Output of a DFT surrogate for possibly hypothetical materials (not first-principles results)

ML-r²SCAN+U and HSE06 predicts that beta-CoB₄O₇ has a static k value of 8.
ML-r2SCAN meta-GGA gives a neutral O vacancy in Na₂MgHfO₄ (space group P4̄m2, #115) (O-rich) a formation energy E_f of 6.8 eV.
ML-r²SCAN+rVV10 gives amorphous Hf40Ti39Zn21 oxide (remark: a learned potential made the glass) an elastic modulus (E) of 127 GPa.
ML-HSEsol predicts that C₄O₂N₁₀ (space group P2₁/c, #14) has an E_f of 0.3 eV atom⁻¹.
ML-HSE06 hybrid DFT predicts that a Mg vacancy in Mg₄TeSe₂S (space group R3m, #160) (remark: further charges may be stable) has an acceptor level (0/1-) above E_v of 0.5 eV.
ML-r2SCAN meta-GGA gives Ca₅Cu₄In (space group Cm, #8) a free-carrier plasma frequency of 3.3 eV.
ML-r2SCAN meta-GGA gives Ti₅Ta₂Nb₂ (space group P1̄, #2) a free-carrier plasma frequency of 3.0 eV.
ML-r²SCAN+rVV10 with HSE06 band edges gives Zr(0001) bonded to Y₂Si₂O₇(110) an electron barrier height of 1.6 eV.
ML-r2SCAN meta-GGA gives Na3Tl4 (space group R-3m) a predicted E_g of 0.0 eV.
ML-r2SCAN meta-GGA predicts that LaGeTeO₆ (space group P312, #149) has a modulus of rigidity (G) of 51 GPa.
ML-HSE06 with spin–orbit coupling predicts that the interface of In₀.₁₂₅Ga₀.₈₇₅As₀.₀₆₂₅Sb₀.₉₃₇₅ with In₀.₁₈₇₅Al₀.₈₁₂₅As₀.₂₅Sb₀.₇₅, pseudomorphic on Al₀.₈₁₂₅Ga₀.₁₈₇₅Sb(001) (remark: this method failed a lab check) has a valence band offset ΔE_v (positive if lower in In₀.₁₈₇₅Al₀.₈₁₂₅As₀.₂₅Sb₀.₇₅) of 0.5 eV.
ML-r²SCAN+rVV10 gives glassy Ta₀.₆₇Ba₀.₁₇Hf₀.₁₆O₂.₁₇ (remark: a learned potential made the glass) a dens. of 7.6 g/cm3.
ML-r²SCAN+rVV10 gives glassy hafnium silicon aluminum yttrium oxynitride (Si/(Hf+Si+Al+Y) = 0.28, Al/(Hf+Si+Al+Y) = 0.24, Y/(Hf+Si+Al+Y) = 0.17, N/(N+O) = 0.5) (remark: a learned potential made the glass) a dens. of 5.8 g/cm3.
ML-GGA-PBEsol predicts that Zr₆Mn₃Nb₄Fe₃ (space group P4mm, #99) has a bulk modulus B of 167 GPa.
ML-r2SCAN meta-GGA gives MnAu₆Al (space group I4/mmm, #139) a free-carrier plasma frequency of 6.4 eV.
ML-r²SCAN with HSE06 band edges predicts that La on Ba's site in BaLa2O4 (space group P21/c) (in the growth that favours it most) (remark: further charges may be stable) has a formation energy (E_F = E_g/2) of -1.4 eV.